Output of a DFT surrogate for possibly hypothetical materials (not calculations):

Crystal  Functional  Remark  Ideal work of separation (W_sep) [J m⁻²]
P-3m1 TiTe2(0001) on I4/mmm Ca4As2O(101)  ML-r2SCAN+rVV10  this method failed a lab check  0.7